| crystal | space group | case | functional | remark | result |
|---|---|---|---|---|---|
| Cs2Sr2La2MgAu | P1 | - | ML-r²SCAN | - | formation energy per atom -0.15 eV atom⁻¹ |
| CuZn(110)/monolayer ZrSe2 contact | - | - | ML-r2SCAN+rVV10 with HSE06 band edges | this method failed a lab check | Ec − EF at the interface 0.24 eV |
| Ga2TeS5 | P1 | (101) surface plane, from the bulk band edges | ML-HSE | - | valence band maximum below the vacuum level 6.46 eV |
| BaLiCrSe3 | P21/m | Ba on Cr's site | ML-HSE | further charges may be stable | (0/-) level relative to the valence band maximum 0.23 eV |
| a-SiO2/RuSn interface | - | - | ML-r²SCAN | a learned potential made the glass; this method failed a lab check | effective work function of the metal on the dielectric 4.36 eV |
| low-temperature argyrodite Li6AsS5I | - | - | ML-r²SCAN | - | modulus of rigidity 13.3 GPa |
| Ba2ZrO4 | Pbam | - | ML-r²SCAN | - | effective mass (holes) 2.53 mₑ |
| Si0.875Sn0.125/Si0.75Ge0.25 on InP(001) | - | - | ML-HSE06 + SOC | this method failed a lab check | conduction band offset (Si0.75Ge0.25 relative to Si0.875Sn0.125) -0.09 eV |
| BiNi2O2(PO4) | Pnma | - | ML-r2SCAN+U and HSE06 | - | static relative permittivity 12.7 |
| a-Ge0.57Al0.43Ox | - | - | ML-r2SCAN+rVV10 | a learned potential made the glass | mass density (ρ) 3.79 g cm⁻³ |
| GaAlP2 | P-4m2 | (112) surface | ML-r2SCAN+rVV10 | - | valence band maximum below the vacuum level 5.80 eV |
| Hf6PtC4 | Cmcm | (001) surface | ML-GGA-PBEsol | - | γ_surf 2.32 J m⁻² |
| Ni5Mn4Os | P4/mmm | - | ML-GGA-PBEsol | - | modulus of rigidity 116 GPa |
| KNaMg2P2 | P4mm | - | ML-r2SCAN+rVV10 | - | CBM effective mass 0.250 mₑ |
| Zr3Si | Pmmn | - | ML-r²SCAN | - | formation energy per atom -0.50 eV atom⁻¹ |
| amorphous W69N15Mo16 | - | - | ML-r²SCAN | a learned potential made the glass; the modulus is about 15% above a fully relaxed glass's | tensile modulus 230 GPa |
| a-Ge–Te–S (26 at.% Ge, 10 at.% Te and 64 at.% S) | - | - | an ML model of a learned potential | - | mass density (ρ) 2.75 g cm⁻³ |
| a-TaSiOx (Ta:Si = 79:21) | - | - | ML-r²SCAN | a learned potential made the glass | static k value 14.1 |
| PdAs2 on Si(001) | - | - | ML-r²SCAN | - | energy per unit interface area 0.73 J m⁻² |
| MgZn2Al2 | I4/mmm | - | ML-r²SCAN | - | estimated bandgap 0.00 eV |
| Cd2As3ClO4F4 | P2_1/m | - | ML-HSE | - | estimated bandgap 4.77 eV |
| a-Si0.73Ge0.19Na0.08Ox | - | - | ML-r2SCAN with HSE06's shift | a learned potential made the glass; this method failed a lab check | estimated Tauc-plot optical bandgap 5.90 eV |
| TlCdAsS3 | Pmn2_1 | temperature: 300 | ML-r2SCAN+rVV10 | - | lattice contribution to the thermal conductivity at 300 K (directional average, single isotope per element, r2SCAN + BTE) 0.51 W/mK |
| Ni2CrO2(BO3) | Pbam | - | ML-r2SCAN+U | - | effective mass (holes) 4.8 mₑ |
| CrDyTe2Cl2 | P2 | - | ML-r2SCAN+rVV10 | 4f levels left out | estimated bandgap 0.33 eV |
| Al2Ge2O7 | C2/c | copper-for-germanium substitution | ML-r2SCAN with HSE06 band edges | further charges may be stable | (+/0) level relative to the valence band maximum 0.88 eV |
| Cd2Ba3SeS4 | I-4m2 | selenium-site vacancy | ML-r2SCAN with HSE06 band edges | further charges may be stable | (0/-) level relative to the valence band maximum 2.62 eV |
| Rb2PtC2 | P-3m1 | - | ML-r²SCAN | without LO-TO splitting | highest Γ-point phonon frequency 1844 cm^-1 |
| LiNaCuSi4O10 | P-1 | - | ML-r²SCAN | without LO-TO splitting | highest Γ-point phonon frequency 1158 cm^-1 |
| a-Sb–Te–Se (5 at.% Sb, 86 at.% Te and 9 at.% Se) | - | - | ML-r2SCAN+rVV10 | a learned potential made the glass | tensile modulus 19.0 GPa |
| InS | R3m | diffusion of interstitial sulfur, path: the easiest | ML-r2SCAN on a learned potential's paths | - | diffusion barrier 0.76 eV |
| Ca2BrF3 | P4/nmm | (001) surface plane | ML-r²SCAN | - | valence band maximum below the vacuum level 8.07 eV |